Surrogate-model predictions for materials that may not exist (not first-principles results):

formula	symmetry	system	theory	remark	result
Sn(100) on Na2O(110) (antifluorite structure)	-	-	ML-r2SCAN+rVV10	this method failed a lab check	work of separation W_sep 0.9 J/m^2
P-3m1 SrMg2Bi2(0001) on Pnma NiSi(001), fit 2	-	-	ML-r2SCAN+rVV10	this method failed a lab check	work of separation W_sep 1.5 J/m^2
tetragonal V2LaSi2C	#123	(101) face	ML-DFT (r2SCAN)	-	E_surf 1.8 J/m^2
monoclinic RhCa4N	#15	-	ML-hybrid DFT (HSE06)	-	predicted band-gap energy 0.0 eV
film of I4/m Nb5Se4(100) on C2/m SrBi2O4(100)	-	-	ML-r2SCAN+rVV10 with HSE06 band edges	this method failed a lab check	Ec − EF at the interface 1.2 eV
F-43m SiGe(110) on F-43m HoAuSn(110), fit 2	-	-	ML-r2SCAN+rVV10 with HSE06 band edges	4f levels left out	Ev(SiGe) - Ev(HoAuSn) -0.3 eV
VNi3/GaAs(001) Schottky junction	-	-	ML-r2SCAN with HSE06 band edges	this method failed a lab check	Ec − EF at the interface 0.7 eV
triclinic VInMg2O6	#1	-	ML-DFT (r2SCAN)	-	shear modulus of elasticity 70 GPa
TiAl3/BAs(110) Schottky junction	-	-	ML-r2SCAN with HSE06 band edges	this method failed a lab check	Ec − EF at the interface 1.4 eV
film of P-6m2 TaN(10-10) on I-42d AgGaS2(101)	-	-	ML-r2SCAN+rVV10 with HSE06 band edges	this method failed a lab check	Ec − EF at the interface 1.5 eV
cubic In3La5S	#225	-	ML-DFT (r2SCAN)	-	intrinsic resistivity at 300 K 234 μΩ cm
RbTl(H2PO4)2	R3	at 300 K	ML-DFT (r2SCAN)	-	monoisotopic lattice thermal conductivity 0.6 W/(m K)
PdCoO2 on F-terminated diamond(110)	-	-	ML-DFT (r2SCAN)	-	interface energy per unit area -5.2 J/m^2
YB2 on GaP(110)	-	-	ML-r2SCAN with HSE06 band edges	this method failed a lab check	Ec − EF at the interface 1.2 eV
monoclinic W5NbO20N	#5	-	ML-r2SCAN+U	-	predicted band-gap energy 1.9 eV
P2/c GdTaO4(001)/R-3c Al2O3(01-12) heterostructure	-	-	ML-r2SCAN+rVV10 with HSE06 band edges	4f levels left out	Ev(GdTaO4) - Ev(Al2O3) 0.0 eV